Task: estimate the ML-HSE06 hybrid DFT result for amorphous As22Se14Si4Te60 (remark: a learned potential made the glass).
Answer: predicted band gap E_g excluding band-tail states 1.4 eV

Task: estimate the ML-r2SCAN meta-GGA result for Zr2Co2Ga intermetallic in No. 15.
Answer: plasma frequency 2.4 eV